Output of a DFT surrogate (not first-principles results).

We ran ML-r²SCAN on tetragonal Co-Zn-Al compound Co₂ZnAl₃(114) surface (P4/mmm) and found that its work function φ is 4.6 eV.
We ran ML-r2SCANh on orthorhombic Li₃LaAs₂ (lithium lanthanum arsenide) (Pbcn) and found that its estimated VBM–CBM gap is 1.3 eV.
We ran ML-r²SCAN on the (010) surface of orthorhombic Hf₂NiSi₂ (hafnium nickel silicide) (Immm) and found that its surface formation energy is 2.2 J/m^2.
When Cs2MgFeBi4Mo4O21 (Cm) is calculated with ML-r2SCAN+U, the effective mass of a hole (m*_h) is 28 m0.